# Approximate values from a learned model for real and hypothetical materials (not simulated directly)

amorphous Al45Ti33La22 oxide
functional: ML-r²SCAN with HSE06's shift
remark: a learned potential made the glass; this method failed a lab check
predicted optical band gap (Tauc): 4.51 eV

junction between Hg₀.₁₂₅Cd₀.₈₇₅S₀.₉₃₇₅Se₀.₀₆₂₅ and In₀.₁₈₇₅Al₀.₈₁₂₅As₀.₈₁₂₅Sb₀.₁₈₇₅ on InP(001)
functional: ML-HSE06 + spin-orbit coupling
remark: this method failed a lab check
valence band offset (Hg₀.₁₂₅Cd₀.₈₇₅S₀.₉₃₇₅Se₀.₀₆₂₅ relative to In₀.₁₈₇₅Al₀.₈₁₂₅As₀.₈₁₂₅Sb₀.₁₈₇₅): -1.12 eV

aluminum silicon tantalum scandium oxide glass (Al₀.₄₉Si₀.₃₂Ta₀.₁₃Sc₀.₀₆O₁.₇₉)
functional: ML-r²SCAN
remark: a learned potential made the glass
predicted bandgap with tail states: 4.02 eV

triclinic AcSiAgSe₂S₂ (space group No. 2), strontium replacing silver (Sr(Ag))
functional: ML-r²SCAN with HSE06 band edges
remark: further charges may be stable
charge-state transition level (0/−1) referenced to the VBM: 2.39 eV

orthorhombic K₃Y₃PuO₈ (space group No. 64)
functional: ML-r²SCAN
mh*: 12.4 mₑ

silicon tungsten germanium oxide glass (Si₀.₆₈W₀.₂₇Ge₀.₀₅O₂.₂₇)
functional: ML-r²SCAN+rVV10
remark: a learned potential made the glass
ΔE_form: -2.63 eV/atom

monoclinic TaON (space group No. 14), niobium replacing tantalum (Nb(Ta))
functional: an ML model of the study of a defect (r²SCAN, against HSE06's band edges)
remark: further charges may be stable
ΔEf of the defect at midgap under optimal growth conditions for its formation: 0.77 eV

tetragonal AgIn₃As₂Te₂ (space group No. 115), tellurium-on-indium antisite defect (Te(In))
functional: ML-HSE06
remark: further charges may be stable
charge-state transition level (0/−1) referenced to the VBM: 0.51 eV

Ta(Zn) alloy at 500 K
functional: ML-r²SCAN
intergranular segregation free energy: -0.80 eV

cubic Hf₃Ni₃Sb₄ (space group No. 220)
functional: ML-r²SCAN, quasi-harmonic to first order
r2SCAN-calculated average linear thermal expansivity at T = 300 K: 10.8 10⁻⁶/K

SrHPO3·H2O (space group P21/c)
functional: ML-HSE06
predicted band gap: 7.69 eV

monoclinic Tl₃PbCrO₅ (space group No. 8)
functional: ML-HSE06
low-frequency dielectric constant: 28.4

Y2H4S (space group R-3m), Y on S's site, in the growth that favours it most
functional: ML-r²SCAN+rVV10 with HSE06 band edges
remark: further charges may be stable
formation energy with the Fermi level at midgap: 3.98 eV

trigonal Sr₄₃Au₁₄B₂ (0001) (space group No. 147)
functional: ML-RPBE
CO adsorption energy (RPBE): -0.87 eV

film of NbGa₃ on Ge(110)
functional: ML-r²SCAN with HSE06 band edges
remark: this method failed a lab check
n-SBH: 0.55 eV

monoclinic Al₂Se₃ (space group No. 12), nitrogen interstitial (Nᵢ)
functional: an ML model of the study of a defect (r²SCAN, against HSE06's band edges)
remark: further charges may be stable
ΔEf of the defect at midgap under optimal growth conditions for its formation: 2.58 eV

tetragonal Tm₂Mo₂O₇ (space group No. 88)
functional: ML-r²SCAN+U
remark: without LO-TO splitting
highest-frequency Γ mode without LO–TO splitting: 738 cm-1

cubic Sr₃SnO(100) deposited on chalcopyrite CuBS₂(101), lattice match 2
functional: ML-r²SCAN+rVV10
remark: this method failed a lab check
work of interfacial separation: 1.67 J m-2

Ca3Ge9Se8S4 (space group P42/ncm)
functional: ML-r²SCAN and r²SCAN+rVV10
low-frequency dielectric constant: 42.3

Au(Pt) alloy at 600 K
functional: ML-r²SCAN
intergranular segregation free energy: -0.06 eV

amorphous Sb49In17Te34
functional: ML-r²SCAN+rVV10
remark: a learned potential made the glass
density: 6.12 g/cm³

Ag2NiSnSe4 (space group P1)
functional: ML-r²SCAN
formation energy per atom: -0.27 eV/atom

junction between GaAs₁₋ₓPₓ (x = 0.25) and InₓGa₁₋ₓAs (x = 0.25) on GaAs(001)
functional: ML-HSE06 + spin-orbit coupling
remark: this method failed a lab check
valence band offset (GaAs₀.₇₅P₀.₂₅ relative to In₀.₂₅Ga₀.₇₅As): -0.18 eV

monoclinic Ba₂RuF₈ (space group No. 12)
functional: ML-r²SCAN
bulk elastic modulus: 46.1 GPa

orthorhombic Na₂TlYF₈ (space group No. 47)
functional: ML-r²SCAN
high-frequency dielectric constant: 2.42

triclinic Al₆ZnBSN₉ (space group No. 2)
functional: ML-r²SCAN
low-frequency dielectric constant: 9.7

tetragonal InAsS₄ (space group No. 82), tin replacing indium (Sn(In))
functional: ML-HSE06
remark: further charges may be stable
charge-state transition level (+1/0) referenced to the VBM: 1.93 eV

Fm-3m ZrB12(111) on F-43m BeTe(110)
functional: ML-r²SCAN+rVV10 with HSE06 band edges
remark: this method failed a lab check
n-SBH: 1.20 eV

InS bilayer
functional: ML-r²SCAN+rVV10
remark: this method failed a lab check
interlayer separation energy: 0.244 J m-2

Na2LiAlGaAg3 (space group Pmmm)
functional: ML-r²SCAN+rVV10
bulk elastic modulus: 46.6 GPa

IrCuSn (space group C2/m)
functional: ML-r²SCAN
G: 54 GPa

rhombohedral In₃GaO₆ (space group No. 148), cobalt interstitial (Coᵢ)
functional: an ML model of the study of a defect (r²SCAN, against HSE06's band edges)
remark: further charges may be stable
ΔEf of the defect at midgap under optimal growth conditions for its formation: -0.06 eV